Output of a DFT surrogate for materials that may not exist (not simulated directly):

ML-HSE06+SOC gives the AlxGa1−xP (x = 0.75)/In0.3125Ga0.6875As0.6875P0.3125 heterojunction (substrate: GaAs(001)) (remark: this method failed a lab check) a valence band offset of Al0.75Ga0.25P with respect to In0.3125Ga0.6875As0.6875P0.3125 of -0.70 eV. ML-r2SCAN gives a pair of Se_Th and Th_Se antisite defects in Th5Se4 (C2/c) (charge: 0) a site-exchange energy for two neighboring atoms of 3.89 eV. ML-r2SCAN gives Ca4La3Y9Ga4Sn12 (R3m) a predicted band gap of 0.00 eV. ML-r2SCAN+rVV10 gives the neutral point defect V(S) in S2O5 (P2_1/c) (in the sulfur-rich limit) a defect formation enthalpy ΔHf of 3.00 eV.